ML estimates for possibly hypothetical materials (not simulated directly)

With ML-r2SCAN, we obtain for trigonal FeGaHf₃Ni (P3̄m1, no. 164) a bare plasma frequency ω_pl of 2.72 eV. Calculations on SrCu2Ga5 (Immm) with ML-r2SCAN yield a bare plasma frequency ω_pl of 5.49 eV. Calculations on rhombohedral CrGa₃La₉P₁₆Zn₃ (R3m, no. 160) with ML-r2SCAN+rVV10 yield a bare plasma frequency ω_pl of 1.44 eV. Calculations on monoclinic Au₂₁FeSr₇W₃Zn₁₄ (C2, no. 5) with ML-r2SCAN yield a bare plasma frequency ω_pl of 2.54 eV. With ML-r2SCAN, we obtain for monoclinic Au₂Ga₅Ti₄ (P2/m, no. 10) a bare plasma frequency ω_pl of 2.41 eV. Calculations on monoclinic Ba₃PTe (P2₁/m, no. 11) with ML-r2SCAN+rVV10 yield a bare plasma frequency ω_pl of 0.81 eV. Calculations on Sc16InCu3Ag3Au9 (Cc) with ML-r2SCAN yield a bare plasma frequency ω_pl of 2.58 eV. Calculations on ScBeFeCu2As2Rh (R3m) with ML-r2SCAN yield a bare plasma frequency ω_pl of 2.12 eV. With ML-r2SCAN, we obtain for tetragonal Au₆Ga₂₁Tc₈W₂ (I4̄, no. 82) a bare plasma frequency ω_pl of 1.73 eV. With ML-r2SCAN, we obtain for orthorhombic Au₆InSiSn₂ (Immm, no. 71) a bare plasma frequency ω_pl of 5.48 eV. Calculations on rhombohedral CCa₈P₃S₃ (R3̄m, no. 166) with ML-r2SCAN+rVV10 yield a bare plasma frequency ω_pl of 1.38 eV. With ML-r2SCAN, we obtain for orthorhombic Mg₃PdZn₂ (Pmm2, no. 25) a bare plasma frequency ω_pl of 6.73 eV. With ML-r2SCAN+rVV10, we obtain for rhombohedral S₅SiTi₂ (R3̄m, no. 166) a bare plasma frequency ω_pl of 2.07 eV. With ML-r2SCAN+rVV10, we obtain for tetragonal La₃N₅Ru (P4₁22, no. 91) a bare plasma frequency ω_pl of 1.05 eV. Calculations on tetragonal Au₈Rh₄Sc (I4/mmm, no. 139) with ML-r2SCAN yield a bare plasma frequency ω_pl of 3.79 eV. Calculations on hexagonal Se₄TaW (P6̄m2, no. 187) with ML-r2SCAN+rVV10, from the Fermi surface yield a direction-averaged plasma frequency of 1.81 eV.